At the ML-r2SCAN meta-GGA level, Bi$_8$Lu$_3$HoLa$_4$O$_{24}$ [P1] (remark: 4f levels left out) shows a hydrostatic pressure coefficient of the energy gap of -37 meV/GPa.

At the ML-r²SCAN+rVV10 level, SnAsF$_5$ [Pbcm] shows a hydrostatic pressure coefficient of the energy gap of -37 meV/GPa.

At the ML-r2SCAN meta-GGA level, InAl$_2$P$_2$H$_4$O$_{10}$ [P$\bar{1}$] shows a hydrostatic pressure coefficient of the energy gap of 35 meV/GPa.

According to ML-r2SCAN meta-GGA, SnLa$_2$SrO$_6$ [R$\bar{3}$] has a hydrostatic pressure coefficient of the energy gap of 63 meV/GPa.

According to ML-r²SCAN+U, CrSe$_2$O$_6$ [P2$_1$/c] has a hydrostatic pressure coefficient of the energy gap of 5 meV/GPa.

At the ML-r2SCAN meta-GGA level, V$_5$ZnRb$_4$O$_{15}$Cl [P4] shows a hydrostatic pressure coefficient of the energy gap of -13 meV/GPa.

At the ML-r²SCAN+U level, Co$_3$Ba$_2$F$_{10}$ [C2/m] shows a hydrostatic pressure coefficient of the energy gap of -13 meV/GPa.

At the ML-r2SCAN meta-GGA level, SrZrN2 [P4/nmm] shows a hydrostatic pressure coefficient of the energy gap of -8 meV/GPa.

According to ML-r²SCAN+U, Mg$_2$Ge$_4$O$_9$ [P$\bar{3}$c1] has a hydrostatic pressure coefficient of the energy gap of 38 meV/GPa.

At the ML-r²SCAN+rVV10 level, B$_{19}$H$_{16}$N$_2$OGe [P1] shows a hydrostatic pressure coefficient of the energy gap of -37 meV/GPa.

According to ML-r²SCAN+U, MoV$_2$O$_7$ [P$\bar{1}$] has a hydrostatic pressure coefficient of the energy gap of -13 meV/GPa.

At the ML-r2SCAN meta-GGA level, Zn$_3$CaK$_4$H$_{12}$ [I4/mmm] shows a hydrostatic pressure coefficient of the energy gap of 1 meV/GPa.

According to ML-r2SCAN meta-GGA, TaTi$_2$GaO$_8$ [P2/c] has a hydrostatic pressure coefficient of the energy gap of 9 meV/GPa.

According to ML-r2SCAN meta-GGA, Mg$_3$Sr$_2$O$_5$ [P$\bar{1}$] has a hydrostatic pressure coefficient of the energy gap of 45 meV/GPa.

At the ML-r2SCAN meta-GGA level, Ca$_2$In$_3$O$_8$H$_3$ [Cmce] shows a hydrostatic pressure coefficient of the energy gap of 38 meV/GPa.

At the ML-r2SCAN meta-GGA level, CsRhTe2 [R-3m] shows a hydrostatic pressure coefficient of the energy gap of -3 meV/GPa.

At the ML-r2SCAN meta-GGA level, RbB4CN3 [Pccn] shows a hydrostatic pressure coefficient of the energy gap of -2 meV/GPa.

At the ML-r2SCAN meta-GGA level, Al$_3$Na$_4$Ge$_3$O$_{12}$Br [P$\bar{4}$3n] shows a hydrostatic pressure coefficient of the energy gap of 78 meV/GPa.

According to ML-r²SCAN+U, Co2ClF3 [Imma] has a hydrostatic pressure coefficient of the energy gap of -24 meV/GPa.

According to ML-r²SCAN+U, Sc7W9O24 [P1] has a hydrostatic pressure coefficient of the energy gap of -6 meV/GPa.

At the ML-r²SCAN+rVV10 level, Bi2MgS4 [C2/m] shows a hydrostatic pressure coefficient of the energy gap of -62 meV/GPa.

At the ML-r2SCAN meta-GGA level, Sc$_2$GdRb$_3$O$_6$ [P6$_3$/mcm] shows a hydrostatic pressure coefficient of the energy gap of 7 meV/GPa.

According to ML-r2SCAN meta-GGA, ScLaTeO$_6$ [P$\bar{3}$1c] has a hydrostatic pressure coefficient of the energy gap of 33 meV/GPa.

At the ML-r2SCAN meta-GGA level, RbBF4 [Cmcm] shows a hydrostatic pressure coefficient of the energy gap of 188 meV/GPa.